Te5H16C5O6 (Fmm2) by ML-r2SCAN+rVV10 => shear modulus G 8 GPa